Approximate values from a learned model for real and hypothetical materials (not simulated directly):

## C6H8Br2CuS4 (space group P-1)
ML-r²SCAN+rVV10 shifted to the HSE06 gap results
V_d: 10.0

## monoclinic RuNiGe (space group Cm)
ML-r2SCAN results
−ε_1/ε_2 at 633 nm: 0.10

## PtCoO2(0001) grown on LaZn(100)
ML-r²SCAN+rVV10 results
ΔΦ (film relative to the substrate): 2.13 eV

## hexagonal AlIr4 (space group P63/mcm)
ML-r2SCAN results
optical absorption per unit volume of a small spherical particle in water between 400 and 700 nm: 9.6 μm²/μm³